In place of calculations or measurements, all entries below give a machine-learned model's estimate of what the named method would yield. Some random noise has been added.

The ML-predicted r2SCAN+rVV10 data give the work of separation for CuZn(110)/MgO(110) (rock salt structure) with N at a dose of 8.0e14 cm^-2 between film and substrate (remark: this method failed a lab check: a work of adhesion's change between two substrates) as about 1.80 J/m².
The table lists the ML-predicted r2SCAN relaxed adhesion energy (work per area to split the interface, minimized over which surface keeps the impurity) for S-ended 211 MAX-type Ti2SC(0001) coated with Pd(111), with 3.2 Mn atoms per square nanometre at the boundary (remark: not checked against measurements) as 1.9 J/m2.
We report the ML-predicted r2SCAN segregation energy (negative when the best interface site is more stable than a site inside the semiconductor) for Hf2Si on SiGe(001) with Cl at an interstitial site at the interface (remark: an idealized interface) as -2.9 eV.
Density functional theory with ML-predicted HSE06 puts the interstitial trapping energy (energy before capture minus energy after, neutral charge states throughout) for an interstitial Zr atom added to a cluster of three Mg substituted next to a vacancy in Si (Fd-3m) at 2.2 eV.
Here the pair binding energy (neutral charge states, negative if unbound) for a complex of one Mn atom in an interstitial position and substitutional Ti on the Ge site at nearest-neighbour separation in rutile GeO2 is given by ML-predicted HSE06 as 1.2 eV.
At the ML-predicted HSE06 level, the attachment energy (one extra neutral interstitial joining a neutral cluster, positive if bound) for B at an interstitial site added to a single P3V defect in Si is 4.4 eV.
System: an extra Zr atom between lattice sites attached to a dopant-vacancy complex of composition BiV in silicon; functional: ML-predicted HSE06; interstitial binding energy (relative to the existing neutral cluster and a distant neutral interstitial, positive if bound): 3.08 eV.
According to ML-predicted HSE06, the pair binding energy for the Ni interstitial adjacent to one Mn atom in an interstitial position in silicon (remark: all defects neutral) equals about 1.2 eV.
For the binding energy (energy released when two neutral defects form a neutral pair) for the O-on-Sb substitution paired with Mo occupying one Ga site at nearest-neighbour distance in zinc-blende GaSb, the ML-predicted HSE06 value is about 1.2 eV.
[ML-predicted HSE06] The binding energy of the added interstitial for a vacancy whose nearest neighbours include two Zn in Ge with a single Li interstitial attached (remark: all defects neutral) is 1.4 eV.
The entry for a monovacancy in the first coordination shell of one Sc atom in place of a host Si atom in silicon records the ML-predicted HSE06 pair dissociation energy (energy needed to split the neutral pair into isolated neutral defects) as about 3.0 eV.
